{"formula": "Ca3SnN3", "sg": "R-3", "case": "calculated at 300 K", "xc": "ML-r²SCAN", "frequency at 50% cumulative lattice thermal conductivity [cm⁻¹]": 53.6}
{"formula": "NpBr4F", "sg": "I4/m", "case": "calculated at 300 K", "xc": "ML-r²SCAN+rVV10", "polycrystalline lattice thermal conductivity (100 nm grain size) [W/(m·K)]": 0.91}
{"formula": "MgO (110) covered by Ga (010)", "xc": "ML-r²SCAN+rVV10", "remark": "this method failed a lab check", "min(W_sep, 2γ_metal) [J/m^2]": 1.49}
{"formula": "ScTiGa6", "sg": "P4/mmm", "xc": "ML-r²SCAN", "ρ × λ (worst axis) [×10⁻¹⁶ Ω m²]": 12.7}
{"formula": "HfSiO4 (100) covered by V (110)", "xc": "ML-r²SCAN+rVV10", "interlayer distance at the interface [Å]": 1.68}
{"formula": "Rh6CoZn", "sg": "C2/m", "xc": "ML-r²SCAN", "unscreened intraband plasma energy [eV]": 3.39}
{"formula": "Ta6Mo12Si5AlB24", "sg": "P-62m", "xc": "ML-r²SCAN", "average volume per atom [A^3/atom]": 10.20}
{"formula": "MgMnCl4", "sg": "Cmc21", "xc": "ML-PBEsol+U", "effective d_33 along the optimum direction [pC/N]": 4.1}